Properties predicted by machine learning for real and hypothetical materials.

We ran ML-r²SCAN on Ru₅ScP₆ in C2/m and found that its optical absorption per unit volume of a small spherical particle in water between 700 and 1350 nm is 4.43 μm²/μm³.